Surrogate-model predictions

Q: What does ML-predicted r²SCAN+rVV10 give for TaN (112̄0) (P6̄2m) on top of tetragonal WB (001)?
A: The work of separation is 2.49 J m⁻².

Task: estimate the ML-predicted r²SCAN+rVV10 result for the TiAl (101)–Sn-terminated Zr₂SnC (0001) interface (remark: this method has passed no lab check, and failed one on pairs that react).
Answer: work of separation 2.89 J m⁻²

Q: What does ML-predicted r²SCAN+rVV10 give for cubic Pd₃Sn (111) on top of tetragonal TaO₂ (100)?
A: The work of separation is 1.42 J m⁻².

Q: What does ML-predicted r²SCAN+rVV10 give for P63/mmc Pm(0001) on Cmcm BaPd(111)?
A: The work of separation is 1.76 J m⁻².

Q: What does ML-predicted r²SCAN+rVV10 give for tetragonal TaMoN (001) on top of zinc-blende BN (111)B (remark: this method failed a lab check: work of separation)?
A: The work of separation is 1.46 J m⁻².

Q: What does ML-predicted r²SCAN+rVV10 give for cubic AlP (111)B on top of trigonal BaMg₂As₂ (0001)?
A: The work of separation is 0.7 J m⁻².

Q: What does ML-predicted r²SCAN+rVV10 give for Pm-3m SrTl(111) on P-6m2 NbN(10-10)?
A: The work of separation is 1.52 J m⁻².

Q: What does ML-predicted r²SCAN+rVV10 give for CsCl-type ErMg (110) on top of orthorhombic CuTe (001)?
A: The work of separation is 1.79 J m⁻².

Task: estimate the ML-predicted r²SCAN+rVV10 result for Pm-3m NbIr3(100) on Fd-3m C(100) (remark: this method failed a lab check: work of separation).
Answer: work of separation 5.97 J m⁻²

Task: estimate the ML-predicted r²SCAN+rVV10 result for hexagonal TiB₂ (0001) on top of MgCu2-type YPt₂ (111).
Answer: work of separation 5.27 J m⁻²

Task: estimate the ML-predicted r²SCAN+rVV10 result for Pm-3m SrHg(100) on R-3m NaYS2(0001) (remark: this method failed a lab check: work of separation).
Answer: work of separation 0.63 J m⁻²

Task: estimate the ML-predicted r²SCAN+rVV10 result for the Al₃Sc (111)–BaWO₄ (101) interface (remark: this method failed a lab check: a work of adhesion's change between two substrates).
Answer: work of separation 0.62 J m⁻²

Task: estimate the ML-predicted r²SCAN+rVV10 result for the La (001)–TaSi₂ (0001) interface (remark: this method has passed no lab check, and failed one on pairs that react).
Answer: work of separation 2.82 J m⁻²

Q: What does ML-predicted r²SCAN+rVV10 give for orthorhombic V₂B₃ (010) on top of D019 Ti₃Al (0001)?
A: The work of separation is 4.79 J m⁻².

Q: What does ML-predicted r²SCAN+rVV10 give for P6/mmm LaZn5(0001) on P63/mmc WS2(0001) (remark: this method failed a lab check: work of separation)?
A: The work of separation is 0.77 J m⁻².

Task: estimate the ML-predicted r²SCAN+rVV10 result for rhombohedral AgScO₂ (0001) on top of tetragonal SrCu₂O₂ (100).
Answer: work of separation 1.65 J m⁻²

Task: estimate the ML-predicted r²SCAN+rVV10 result for orthorhombic inverse perovskite Sr₃SiO (001) on top of cubic SrZrO₃ (110).
Answer: work of separation 0.74 J m⁻²

Q: What does ML-predicted r²SCAN+rVV10 give for P63/mmc Ti(10-10) on Im-3m Nb(100)?
A: The work of separation is 4.24 J m⁻².

Q: What does ML-predicted r²SCAN+rVV10 give for Pnma Ru2Si(001) on P-3m1 Nd2O2Se(01-11) (remark: this method failed a lab check: work of separation)?
A: The work of separation is 1.47 J m⁻².

Q: What does ML-predicted r²SCAN+rVV10 give for β-Li₃Sb (111) on top of cubic Rb₂S (111)?
A: The work of separation is 0.47 J m⁻².

Q: What does ML-predicted r²SCAN+rVV10 give for body-centered cubic Mo (100) on top of anti-ThCr2Si2-type Gd₂BiO₂ (001)?
A: The work of separation is 2.88 J m⁻².

Task: estimate the ML-predicted r²SCAN+rVV10 result for the Nb (110)–ε-TaN-structured TaN (112̄0) interface (remark: this method has passed no lab check, and failed one on pairs that react).
Answer: work of separation 3.88 J m⁻²

Task: estimate the ML-predicted r²SCAN+rVV10 result for P42/mnm TiO2(100) on Pnnm CaBr2(100).
Answer: work of separation 0.57 J m⁻²

Q: What does ML-predicted r²SCAN+rVV10 give for half-Heusler NdPdBi (110) on top of cubic KBr (100)?
A: The work of separation is 0.47 J m⁻².

Task: estimate the ML-predicted r²SCAN+rVV10 result for hexagonal NbAu₂ (101̄0) on top of cubic Si (110) (remark: this method failed a lab check: work of separation).
Answer: work of separation 3.47 J m⁻²

Q: What does ML-predicted r²SCAN+rVV10 give for trigonal BaMg₂Sb₂ (0001) on top of orthorhombic ZnSiN₂ (100)?
A: The work of separation is 1.44 J m⁻².

Q: What does ML-predicted r²SCAN+rVV10 give for CrB-type TaB (111) on top of tetragonal Y₂BiO₂ (101)?
A: The work of separation is 1.98 J m⁻².

Q: What does ML-predicted r²SCAN+rVV10 give for R-3m Bi2Te3(0001) on Pnma K2SO4(100)?
A: The work of separation is 0.16 J m⁻².

Q: What does ML-predicted r²SCAN+rVV10 give for F-43m YNiSb(100) on I-42d CuInTe2(001)?
A: The work of separation is 1.66 J m⁻².

Q: What does ML-predicted r²SCAN+rVV10 give for orthorhombic perovskite SrNbO₃ (100) on top of rhombohedral NaTmS₂ (101̄4) (remark: this method failed a lab check: work of separation)?
A: The work of separation is 1.71 J m⁻².

Task: estimate the ML-predicted r²SCAN+rVV10 result for pyrite-type PdSb₂ (111) on top of trigonal Hf₂N₂S (0001) (remark: this method failed a lab check: work of separation).
Answer: work of separation 1.27 J m⁻²

Q: What does ML-predicted r²SCAN+rVV10 give for Y(0001) on V-ended V3Si(001) (A15 structure) (remark: this method has passed no lab check, and failed one on pairs that react)?
A: The work of separation is 3.06 J m⁻².